Within ML-r²SCAN+rVV10 with HSE06 band edges, TiSi₂(010) (Cmcm) on top of cubic La₂O₃(110) (remark: this method failed a lab check) is found to have a barrier height ΦBn of 1.1 eV.
cubic ZrMo₂(110) on top of rhombohedral YOF(0001) was studied in ML-r²SCAN+rVV10 with HSE06 band edges (remark: this method failed a lab check), where its barrier height ΦBn equals 2.0 eV.
orthorhombic Ru₂Si(100) on top of cubic LaAlO₃(110) was studied in ML-r²SCAN+rVV10 with HSE06 band edges (remark: this method failed a lab check), where its barrier height ΦBn equals 1.3 eV.
fcc Cu(111) on top of cubic AlAs(110) was studied in ML-r²SCAN+rVV10 with HSE06 band edges (remark: this method failed a lab check), where its barrier height ΦBn equals 0.8 eV.
Within ML-r²SCAN+rVV10 with HSE06 band edges, hexagonal Ti(10-11) on top of β-Mg₂V₂O₇(001) (remark: this method failed a lab check) is found to have a barrier height ΦBn of 0.4 eV.
P-31c Ti6O(0001) on I4/mmm Bi2O2Se(103) was studied in ML-r²SCAN+rVV10 with HSE06 band edges (remark: this method failed a lab check), where its barrier height ΦBn equals -0.5 eV.
bcc Na(100) on top of tetragonal Cu₂HgSiTe₄(001) was studied in ML-r²SCAN+rVV10 with HSE06 band edges (remark: this method failed a lab check), where its barrier height ΦBn equals 0.1 eV.
β-Mn-type Mo₃Al₂C(110) on top of rhombohedral InSe(0001) was studied in ML-r²SCAN+rVV10 with HSE06 band edges (remark: this method failed a lab check), where its barrier height ΦBn equals 0.3 eV.
Within ML-r²SCAN+rVV10 with HSE06 band edges, rock-salt InTe(111) on top of rhombohedral Al₂O₃(0001) (remark: this method failed a lab check) is found to have a barrier height ΦBn of 4.7 eV.
body-centered tetragonal In(110) on top of cubic BaO(100) was studied in ML-r²SCAN+rVV10 with HSE06 band edges (remark: this method failed a lab check), where its barrier height ΦBn equals 0.7 eV.
hcp Os(0001) on top of tetragonal Ba₂SnO₄(001) was studied in ML-r²SCAN+rVV10 with HSE06 band edges (remark: this method failed a lab check), where its barrier height ΦBn equals 1.1 eV.
cubic YPt₃(100) on top of c-BN(110) was studied in ML-r²SCAN+rVV10 with HSE06 band edges (remark: this method failed a lab check), where its barrier height ΦBn equals 2.9 eV.
Within ML-r²SCAN+rVV10 with HSE06 band edges, orthorhombic Cu₂GeTe₃(010) on top of monoclinic Y₂MoO₆(110) (remark: this method failed a lab check) is found to have a barrier height ΦBn of 0.4 eV.
Within ML-r²SCAN+rVV10 with HSE06 band edges, cubic LuMg(110) on top of wurtzite-stannite Cu₂MgSiSe₄(010) (remark: this method failed a lab check) is found to have a barrier height ΦBn of 0.8 eV.
Im-3m Cr(111) on I-4 BAsO4(100) was studied in ML-r²SCAN+rVV10 with HSE06 band edges (remark: this method failed a lab check), where its barrier height ΦBn equals 1.9 eV.
monoclinic ZrTe₃(10-1) on top of tetragonal BaTiO₃(110), coincidence cell 2 was studied in ML-r²SCAN+rVV10 with HSE06 band edges (remark: this method failed a lab check), where its barrier height ΦBn equals 0.3 eV.